# Learned estimates of DFT results for real and hypothetical materials

[ML-r2SCAN+rVV10] Sn8(SCN)7(SeCN)F8 in P-1: modulus of elasticity in shear = 7.9 GPa
[ML-r2SCAN+rVV10] Zn5N2O2 in Pbam, orthorhombic, (010) slab: IP = 4.84 eV